Estimates, from a fitted model

For each compound: ML-estimated conduction-band effective mass [free electron masses]; ML-estimated static dielectric constant; ML-estimated volume per atom [Å³/atom]; ML-estimated enthalpy of formation ΔH_f [eV/atom]
SmGaAs2 | 0.182 22.5 22.0 -0.96
Cd1.45Fe0.1InSn0.45O4 | 0.215 14.6 12.86 -1.67
Ho2HgSe4 (Fd-3m) | 0.144 17.0 27.4 -1.56
SnS1.97O0.03 | 0.487 13.2 22.7 -0.53
CsNbS3 | 0.69 21.9 28.1 -1.27
La1.02Sc0.68Sn0.15Cd1.15O4 | 0.485 23.1 14.23 -2.88
RbHgSb | 0.0497 13.6 36.2 -0.39
KCdAs | 0.071 13.9 27.7 -0.50
SiN0.01C0.99 | 0.411 9.9 10.34 -0.35
rhombohedral FeNdZn3O6 (R-3m) | 4.85 15.6 12.11 -2.20
Be0.94Co0.06Bi2O4 | 0.88 27.3 14.21 -1.69
LiTaN2 | 0.56 85 10.31 -1.21
GeP2Mn chalcopyrite | 0.86 13.8 20.2 -0.27
SbTeCl | 0.286 49.1 30.3 -0.45
Cd1.15Y1.19Bi0.51Ti0.15O4 | 1.09 25.7 14.36 -2.51
MgBe1.99Cd0.01P2 | 0.375 15.3 14.40 -0.62
AlP0.98Sb0.02 | 0.371 9.9 20.7 -0.79
P2Sr3 | 0.423 16.3 30.5 -1.20
Cd1.45In0.7Cr0.4Sn0.45O4 | 0.243 16.4 12.48 -1.76
SmAlIn2O6 | 0.349 13.8 12.36 -2.74
Cd1.45In1.1Sn0.45O3.6S0.4 | 0.200 14.5 14.29 -1.62
Te13O34 | 1.05 13.2 13.45 -1.04
LaIn3B4O12 | 0.68 12.4 11.18 -2.58
BaSe3Cl | 1.07 11.6 29.5 -1.30
Eu0.05TePb0.95 | 0.065 328 33.3 -0.43
PCl5 | 1.77 4.28 28.0 -0.75
BiCl | 0.276 21.1 30.7 -0.64
Cd1.421Zn0.029In1.1Sn0.45O4 | 0.194 14.8 12.85 -1.68
Al0.03In0.97N | 0.065 12.6 15.22 -0.12
Na3SrBr2Cl3 | 0.428 6.5 26.7 -2.26
Ba3P2Se8 | 0.57 11.9 29.2 -1.31
Rh0.67Te0.75S1.25 | 0.61 17.2 19.68 -0.44